Estimates for ideal, clean interfaces

[estimated r2SCAN+rVV10] half-Heusler TmNiSb(110) with an orthorhombic In4Te3(010) overlayer: work of separation = 0.98 J/m²
[estimated r2SCAN+rVV10] P63/mmc Ti3SiC2(0001) on R-3m Pt3Te4(0001): work of separation = 2.78 J/m²